Estimated by a model fitted to DFT

interface between Ca(001) and Nb-terminated aluminium diboride-type NbB2(0001) | estimated r2SCAN+rVV10 (remark: this method has passed no lab check, and failed one on pairs that react) | W_sep 2.03 J/m²